MgCa₁₁B₂₄ (R3̄m), (202̄5) slab / ML-r2SCAN meta-GGA / γ_surf 1.27 J m⁻²
SeF₆ (P3̄m1), (101̄1) slab / ML-r2SCAN+rVV10 / γ_surf 0.10 J m⁻²
Zn2Cd2SeS2O (P-1), (10-1) surface / ML-r2SCAN+rVV10 / γ_surf 0.55 J m⁻²
Mn₁₃Pt₂Rh₅ (I4/mmm), (107) slab / ML-r2SCAN meta-GGA / γ_surf 1.94 J m⁻²
YB (Cmcm), (150) slab / ML-DFT (PBEsol) / γ_surf 1.23 J m⁻²
Ba₄CaZnSi₈In₄O₂₈ (Cm), (110) slab / ML-r2SCAN meta-GGA / γ_surf 1.02 J m⁻²
Zr₃Cd₁₅Ni₂ (R3m), (112̄3) slab / ML-r2SCAN+rVV10 / γ_surf 1.06 J m⁻²
PdTaBO6 (P42/m), (101) surface / ML-r2SCAN+rVV10 / γ_surf 1.24 J m⁻²